Surrogate-model predictions

According to estimated r2SCAN+rVV10, FeSi(100) deposited on ScNiBi(100) has a work of separation per unit area of 2.77 J/m^2.

At the estimated r2SCAN+rVV10 level, Li3N(10-10) deposited on MgSc2S4(110) shows a work of separation per unit area of 1.4 J/m^2.